Machine-learning estimates, not calculations

Formula, Method, Ideal work of separation [J m-2]
tetragonal TaRu (101)/orthorhombic BaPd (010), ML-estimated r²SCAN+rVV10, 2.05
cubic CdSe (110)/hexagonal ZnO (10-10), ML-estimated r²SCAN+rVV10, 0.69